Properties predicted by machine learning for known or invented materials:

ML-DFT-r2SCAN predicts that GdRh3 (space group Pm-3m) has a shear elastic modulus of 75 GPa.

ML-DFT-r2SCAN predicts that Sr3Ca3Ga6Si4 (space group P4_332) (remark: without LO-TO splitting) has a highest Γ-point phonon frequency of 325 cm^-1.

ML-DFT-r2SCAN predicts that amorphous Se93Y7 oxide (remark: a learned potential made the glass) has an E_form of -1.56 eV/atom.

an ML model of the study of adsorption in HSE06 (starting from r²SCAN's structures) predicts that a (0001)-oriented surface of BiHfTe (space group R-3m) has a sulfur adsorption energy calculated with the HSE06 hybrid functional of 0.70 eV.

ML-DFT-r2SCAN gives Fe67Co18Nb6B9 glass (remark: a learned potential made the glass) an E_form of 0.08 eV/atom.

ML-DFT-r2SCAN predicts that amorphous Si0.86Sc0.14O1.551N0.253 (remark: a learned potential made the glass) has an E_form of -2.69 eV/atom.

ML-DFT-r2SCAN gives SrHf2Rh3 (space group P4/mmm) a compression modulus of 113 GPa.

ML-r²SCAN+U gives BiCoSO6 (space group P-31c) (remark: without LO-TO splitting) a highest Γ-point phonon frequency of 847 cm^-1.